Properties predicted by machine learning (not simulated directly)

[ML-r2SCAN meta-GGA] V₂Hf₃ScB₆ (P3m1, no. 156): estimated band gap Eg = 0.00 eV